Surrogate-model predictions

Crystal  Space group  Case  Theory  Remark  Result
zinc-blende gallium(III) antimonide  -  Be–O complex (Be_Ga–O_Sb)  ML-HSE06 hybrid DFT  shallow levels aren't counted  E_c − ε(2-/0) 0.17 eV
hexagonal gallium(III) nitride  -  Te–Be complex (Te_N–Be_i)  ML-predicted HSE06 hybrid DFT  shallow levels aren't counted  E_c − ε(+/3+) 0.38 eV
zinc-blende boron nitride  -  Lu–O complex (Lu_B–O_N)  estimated HSE06 hybrid DFT  shallow levels aren't counted  E_c − ε(-/0) 0.94 eV
zinc-blende AlAs  F-43m  F on As's site next to a vacancy of As  ML-predicted HSE06 hybrid DFT  shallow levels aren't counted  E_c − ε(2+/3+) 1.67 eV
ordered Hf0.5Zr0.5O2  Pc  Ag–O complex (Ag_Zr–O_Zr), chemically ordered alloy  ML-predicted HSE06 hybrid DFT  shallow levels aren't counted  E_c − ε(7-/5-) 0.95 eV
C-type yttrium(III) oxide  -  Mg–O complex (Mg_Y–O_i)  ML-HSE06 hybrid DFT  shallow levels aren't counted  E_c − ε(-/0) 4.27 eV
m-zirconium oxide  -  Ba–Cl complex (Ba_Zr–Cl_i)  ML-predicted HSE06 hybrid DFT  shallow levels aren't counted  E_c − ε(2+/3+) 4.99 eV
wurtzite AlN  P63mc  Sb on Al's site next to Sc on Al's site  ML-estimated HSE06 hybrid DFT  shallow levels aren't counted  E_c − ε(2-/-) 0.3 eV